Machine-learning estimates, not calculations

## Pt$_{3}$Ge$_{2}$ (101) deposited on ZrRu (100)
ML-estimated r²SCAN+rVV10 results
interface separation energy: 4.2 J/m^2

## NbAs (103) deposited on Y$_{2}$BiO$_{2}$ (101)
ML-estimated r²SCAN+rVV10 results
interface separation energy: 1 J/m^2